Calculated results with some random noise added

We ran approximate HSE06 on interstitial O adjacent to substitutional Ge on the La site in hexagonal La2O3 [P-3m1] and found that its +3/+2 level relative to the VBM is 1.1 eV.
When the nearest-neighbour configuration of substitutional Ta on the Hf site and the C-on-O substitution in HfZrO4 [Pc] (an ordered alloy) is calculated with approximate HSE06, the thermodynamic +3/-1 level above the valence band is 2.67 eV.
We ran approximate r2SCAN on Au(i) in the -1 charge state in YOF (rhombohedral) (remark: In r2SCAN a form with the displaced host atom further from the guest, or the host further rearranged, lies up to 0.4 eV below the lowest compact form) and found that its long-range migration barrier (within the (0 0 1) plane) is 0.3 eV.
We ran approximate HSE06 on the Al_Hf-Y_Hf pair in polar orthorhombic HfO2 (remark: the host may rearrange around Al_Hf–Y_Hf(+1); the host may rearrange around Al_Hf(+1)) and found that its binding energy (positive if they attract) (Al_Hf(+1) + Y_Hf(0) → Al_Hf–Y_Hf(+1)) is 1.55 eV.
We ran approximate r2SCAN on Pd_i(0) in InGaAs2 (ordered zinc-blende) and found that its migration barrier (within the (0 0 1) plane) is 0.29 eV.
When a H_i interstitial next to an O interstitial in bixbyite In2O3 [Ia-3] is calculated with approximate HSE06, the pair binding energy (H_i(+1) + O_i(-2) → H_i–O_i(-1)) is 1.43 eV.
We ran approximate HSE06 on a complex of the Fe_Ga substitutional defect and Cl on the O sublattice at nearest-neighbour separation in β-Ga2O3 and found that its binding energy (attraction positive) for Cl_O(+1) + Fe_Ga(0) → Cl_O–Fe_Ga(+1) is 0.35 eV.
When S on O's site next to interstitial Li in α-quartz SiO2 is calculated with approximate HSE06 (remark: the host may rearrange around S_O–Li_i(-1); the host may rearrange around Li_i(-1)), the stabilization energy of the pair in S_O(0) + Li_i(-1) → S_O–Li_i(-1) is 0.95 eV.
We ran approximate HSE06 on the Nb_Zr-H_i complex in monoclinic ZrO2 [P21/c] and found that its energy gain upon Nb_Zr(+1) + H_i(-1) → Nb_Zr–H_i(0) is 0.63 eV.
We ran approximate HSE06 on the nearest-neighbour pair of one H atom in an interstitial position and substitutional Sb on the Si site in zinc-blende SiGe (an ordered alloy) (remark: Sb_Si–H_i(0) can rearrange into a lower defect; Sb_Si–H_i can rearrange into a lower defect) and found that its association energy for Sb_Si(+1) + H_i(-1) → Sb_Si–H_i(0) is 0.42 eV.
When Fe on Al moving with a neighbouring V_Al carrying total charge -3 in Al2O3 [C2/m] (θ-phase, unpaired electrons: 5) is calculated with approximate r2SCAN, the long-range migration barrier (along [0 1 0]) is 2.83 eV.
When the Sn-on-In substitution with an extra H atom between lattice sites as its nearest neighbour in zinc-blende InP is calculated with approximate HSE06, the binding energy (positive if they attract) (Sn_In(+1) + H_i(+1) → Sn_In–H_i(+2)) is -0.17 eV.